These calculated values have been blurred a little, so none is exact

Crystal & Symmetry & Case & Theory & Remark & Result \\
\hline
zincblende gallium arsenide & #216 & complex of Si on the As site and a Ga-on-As antisite defect & approximate HSE06 & - & pair binding energy (Ga$_\text{As}^{•}$ + Si$_\text{As}$′ → (Ga$_\text{As}$–Si$_\text{As}$)$^{×}$, isolated defects minus complex) 0.69 eV \\
HfO$_2$ (hafnium oxide) & #14 & In diffusing interstitially, monoclinic, +1 charge state & approximate HSE06 & - & energy barrier for migration within the (1 0 0) plane 1.96 eV \\
SiC (silicon carbide) & #186 & vacancy-mediated Sn diffusion on the Si sublattice, 4H, -2 charge state, unpaired electrons: 2 & approximate r2SCAN & - & energy barrier for migration within the (0 0 1) plane 3.04 eV \\
α-alumina & - & complex of Ga on the Al site and Ca on the Al site & approximate HSE06 & - & pair binding energy (Ca$_\text{Al}^{•}$ + Ga$_\text{Al}^{×}$ → (Ca$_\text{Al}$–Ga$_\text{Al}$)$^{•}$, isolated defects minus complex) 0.02 eV \\
wurtzite gallium nitride & - & complex of Si on the Ga site and Mn on the Ga site & approximate HSE06 & - & pair binding energy (Mn$_\text{Ga}^{×}$ + Si$_\text{Ga}^{•}$ → (Mn$_\text{Ga}$–Si$_\text{Ga}$)$^{•}$, isolated defects minus complex) 0.05 eV \\
monoclinic ZrO2 & P21/c & C on O's site & approximate HSE06 & - & (3+/2−) defect level above the top of the valence band 2.65 eV \\
LiTaO$_3$ (lithium tantalate) & #161 & Hf diffusing interstitially, rhombohedral, +4 charge state & approximate HSE06 & - & energy barrier for migration within the (0 0 1) plane 5.08 eV \\
Ta & Im-3m & Ni migration by the vacancy mechanism, bcc, on Ta's site, paired with a vacancy of Ta & approximate r2SCAN & - & 3D migration barrier 1.7 eV \\
zinc-blende GaP & F-43m & S on P's site next to S on P's site & approximate HSE06 & the host may rearrange around S_P–S_P(0) & pair binding energy (neutral defects, isolated defects minus complex) 1.16 eV \\
C & Fd-3m & Be on C's site next to O on C's site & approximate HSE06 & - & (0/−) defect level above the top of the valence band 2.75 eV \\
diamond cubic silicon & - & complex of a substitutional Te dopant and a substitutional Au dopant & approximate HSE06 & at or just beyond a band edge in HSE06 & (2+/+) defect level below the bottom of the conduction band 1.4 eV \\
SnO2 & P42/mnm & Cu migration by the interstitial mechanism, rutile, charge +2, unpaired electrons: 1 & approximate r2SCAN & - & migration energy along [0 0 1] 0.67 eV \\